Learned estimates of DFT results for materials that may not exist:

[ML-HSE06] KLiSi10O21 [P2/c]: estimated band gap = 6.76 eV